Properties predicted by machine learning for known or invented materials (not first-principles results).

ML-r²SCAN and r²SCAN+rVV10 run on monoclinic RbGaS3 in P21/c finished: lattice contribution to the permittivity ε_latt = 3.87
ML-r²SCAN run on rhombohedral Mg3Co6Ni2Ge4Ir2 in R-3m finished: ρ·λ = 20.7 ×10⁻¹⁶ Ω m²